Approximate values from a learned model:

At the ML-r²SCAN level, La2AuGa2 [C2/m] shows a plasma frequency of 2.29 eV. According to ML-r2SCAN+rVV10, LiNaBi2Se4 [P2/m] has a formation energy of -0.82 eV/atom. At the ML-r²SCAN level, SrZn4Ag7Rh [Cmmm] shows a mean linear thermal expansion at 300 K of 18.4 ppm/K. At the ML-r²SCAN level, Sr2TiAl9 [R-3m] shows a bulk modulus of 66 GPa. According to ML-r²SCAN, Zr6CoRh [I4/mmm] has an estimated band gap of 0.00 eV. According to ML-r²SCAN, the ScNi2/GaSb(100) interface has an interface energy of 0.35 J/m². At the ML-HSE level, BaAg2GeTe2S2 (1 0 0) [C2] (from the bulk band edges) shows an ionization energy of 4.73 eV. According to ML-r²SCAN, LaAg2MnAs4 [P-4m2] (remark: without LO-TO splitting) has a highest zone-center phonon frequency of 228 cm-1. At the ML-r²SCAN level, a Fe dopant on a Sn site in SnO2 (stannic oxide) [P42/mnm] (remark: further charges may be stable) shows a transition level above valence band (+1/0) of 0.91 eV. According to ML-HSE, a La dopant on a Ba site in BaSnS2 [Pmc21] (remark: further charges may be stable) has a transition level above valence band (0/-1) of 1.47 eV. According to ML-r²SCAN, the (010) surface of Eu2CBi [Cc] has a surface energy of 0.63 J/m2. At the ML-r²SCAN level, Mg8CN7 [Fm-3m] shows a mean linear thermal expansion at 300 K of 11.0 ppm/K. At the ML-HSE level, Ag2GeTeSe2 [P-62m] shows an estimated band gap of 0.19 eV. At the ML-r²SCAN level, MgHg2Te3 [Imm2] shows an electronic permittivity by r2SCAN of 9.4. At the ML-r²SCAN level, Bi at infinite dilution in Ir (iridium) [Fm-3m] shows a heat of solution from its element of 2.98 eV. According to ML-r²SCAN, Pt5GeGa [P4/mmm] has a plasma frequency of 4.41 eV. At the ML-r2SCAN+rVV10 with HSE06 band edges level, Zr on La's site in La3Cu3Bi4 [I-43d] (remark: further charges may be stable) shows a transition level above valence band (+1/0) of 0.51 eV. At the ML-r2SCAN with HSE06 band edges level, Be vacancy in BeGeAs2 [I-42d] (in the growth that favours it most) (remark: further charges may be stable) shows a formation energy with Fermi level in mid gap of 1.48 eV. At the ML-r2SCAN+rVV10 level, a film of rhombohedral KBiS2(10-14) on rhombohedral Sb2Te3(0001) (remark: this method failed a lab check) shows a work of separation of 0.32 J/m². According to ML-r2SCAN+rVV10, F-43m YNiSb(110) on F-43m ZnSe(110) (remark: this method failed a lab check) has a work of separation of 1.10 J/m². According to ML-r2SCAN+rVV10, Na8HfTiCd2O10 [P-1] has a mean electron effective mass of 0.51 m_e. At the ML-r2SCAN+rVV10 level, Au(001)/Ti-terminated orthorhombic perovskite-type CaTiO3(010) (remark: this method failed a lab check) shows a work of separation of 0.89 J/m². According to ML-r2SCAN+rVV10 with HSE06 band edges, the 1L ZrSe3/As(0001) interface (remark: this method failed a lab check) has an electron barrier of 0.41 eV. At the ML-r2SCAN+rVV10 level, C16H16N2O3 [P-1] shows an estimated band gap of 2.56 eV. According to ML-r²SCAN, GaSiSb [Imm2] has a bulk modulus of 62 GPa. According to ML-r2SCAN with HSE06 band edges, Lu5Si3 on 3C-SiC(001) (remark: this method failed a lab check) has an electron barrier of 0.34 eV. According to ML-r²SCAN, the (20-21) surface of Pt2HfAl [P63/mmc] has a work function of 4.20 eV. At the ML-r2SCAN on a learned potential's paths level, Gd vacancy hopping in Gd2Hf2O7 (gadolinium hafnate) [Fd-3m] (ion charge: 3, path: the easiest) shows a migration barrier of 2.83 eV. At the ML-r2SCAN with HSE06's shift level, amorphous Ta2O5-ZnO (47.3 mol% ZnO, balance Ta2O5) (remark: a learned potential made the glass; this method failed a lab check) shows an estimated Tauc gap of 4.71 eV. According to ML-r2SCAN+rVV10 with HSE06 band edges, hexagonal AlN(10-10) contacted by tetragonal TiSb2(112) (remark: this method failed a lab check) has an electron barrier of 2.54 eV. According to ML-r²SCAN, ZrSnS2 (1 1 0) [Fmm2] has a work function of 4.30 eV. According to ML-HSE, NaNbO3 (sodium niobium oxide) [Cc] has an estimated band gap of 4.20 eV.